Machine-learning estimates, not calculations

Crystal & Method & Work of separation [J/m²] \\
\hline
hexagonal LiPd (10-10) deposited on rhombohedral Zr3O (10-11) & ML-estimated r2SCAN+rVV10 & 3.1 \\
cubic cadmium sulfide (110) deposited on half-Heusler LiAlSi (110) & ML-estimated r2SCAN+rVV10 & 1.6 \\